Surrogate-model predictions

With ML-estimated r²SCAN+rVV10, we obtain for I4<sub>1</sub>/amd YSi<sub>2</sub> (001) on a Fddd Sc<sub>2</sub>Se<sub>3</sub> (001) substrate (remark: this method failed a lab check: work of separation) a work of separation per unit area of 0.77 J m-2.
With ML-estimated r²SCAN+rVV10, we obtain for P6<sub>3</sub>/mmc Be (0001) on a R-3 YI<sub>3</sub> (0001) substrate (remark: this method failed a lab check: work of separation) a work of separation per unit area of 0.24 J m-2.
With ML-estimated r²SCAN+rVV10, we obtain for Pm-3m HoMg (110) on a Pna2<sub>1</sub> CdP<sub>2</sub> (100) substrate (remark: this method failed a lab check: work of separation) a work of separation per unit area of 1.83 J m-2.
With ML-estimated r²SCAN+rVV10, we obtain for Ir(001) on VSi2(11−21) (C40 structure) (remark: this method has passed no lab check, and failed one on pairs that react) an interface separation energy of 5.13 J m-2.
Calculations on the HfSi (111)–CoAl (110) interface with ML-estimated r²SCAN+rVV10 (remark: this method has passed no lab check, and failed one on pairs that react) yield an interface separation energy of 3.17 J m-2.
With ML-estimated r²SCAN+rVV10, we obtain for Pm-3n Nb3Sn(100) on Cmcm HfSi2(010) a work of separation per unit area of 4.17 J m-2.
With ML-estimated r²SCAN+rVV10, we obtain for Pnma Ir<sub>2</sub>Si (001) on a Cmcm TiSi<sub>2</sub> (021) substrate a work of separation per unit area of 4.13 J m-2.
Calculations on R-3m HgIn (01-12) on a P4/nmm AcOCl (001) substrate with ML-estimated r²SCAN+rVV10 (remark: this method failed a lab check: work of separation) yield a work of separation per unit area of 0.32 J m-2.